| Formula | Space group | Theory | Result |
|---|---|---|---|
| tetragonal Ba2ScAg2 | P4/mbm | ML-DFT (r2SCAN) | v_l 2.85 km/s |
| orthorhombic Ag2CuS2 | Immm | ML-DFT (r2SCAN) | interband part of Im ε(ω) at a photon energy of 1.25 eV 4.52 |
| MnV4Cr4 | R3 | ML-DFT (r2SCAN) | interband part of Im ε(ω) at a photon energy of 5 eV 10.1 |
| D022 NbGa3(001) on orthorhombic Na3AgO2(001) | - | ML-r²SCAN+rVV10 | shortest interatomic distance across the interface 1.95 Å |